A neutral Zr vacancy in Zr5RuSb2 (space group I4/mcm) was studied in ML-PBEsol, where its change of the net moment by a vacancy equals 0.00 μB.